Estimates for ideal, clean interfaces

Fm-3m Ca(110) on P3221 SiO2(10-10) by ML-r2SCAN+rVV10 (remark: this method failed a lab check: work of separation) → work per unit area to separate the interface into two free surfaces 3.32 J m⁻²
tetragonal trinickel phosphide (110)/cubic lead selenide (100) stack by ML-r2SCAN+rVV10 (remark: this method failed a lab check: work of separation) → work per unit area to separate the interface into two free surfaces 1.23 J m⁻²
orthorhombic dysprosium chloride (001)/trigonal SrZn2P2(0001) stack by ML-r2SCAN+rVV10 → work per unit area to separate the interface into two free surfaces 0.27 J m⁻²
tetragonal Zr3GeO8(101)/tetragonal silver aluminum telluride (101) stack by ML-r2SCAN+rVV10 → work per unit area to separate the interface into two free surfaces 0.97 J m⁻²
tetragonal NbPd3(001)/cubic YRh2(111) stack by ML-r2SCAN+rVV10 → work per unit area to separate the interface into two free surfaces 3.78 J m⁻²
cubic trinickel silicide (110)/cubic V3Sb(110) stack by ML-r2SCAN+rVV10 → work per unit area to separate the interface into two free surfaces 6.29 J m⁻²
P-6m2 LiPd(10-10) on I4/mcm W2B(001) by ML-r2SCAN+rVV10 → work per unit area to separate the interface into two free surfaces 4.14 J m⁻²
cubic dysprosium dihydride (111)/hexagonal potassium phosphide (0001) stack by ML-r2SCAN+rVV10 (remark: this method failed a lab check: work of separation) → work per unit area to separate the interface into two free surfaces 0.39 J m⁻²
Fd-3m PrPt2(100) on P4/nmm SnO(001) by ML-r2SCAN+rVV10 (remark: this method failed a lab check: work of separation) → work per unit area to separate the interface into two free surfaces 1.52 J m⁻²
cubic palladium diarsenide (100)/cubic HfMo2(100) stack by ML-r2SCAN+rVV10 → work per unit area to separate the interface into two free surfaces 3.59 J m⁻²
cubic lead(111)/orthorhombic Na2PtO2(011) stack by ML-r2SCAN+rVV10 (remark: this method failed a lab check: work of separation) → work per unit area to separate the interface into two free surfaces 0.57 J m⁻²
hexagonal Zr2InN(0001)/orthorhombic molybdenum digermanide (001) stack by ML-r2SCAN+rVV10 → work per unit area to separate the interface into two free surfaces 3.88 J m⁻²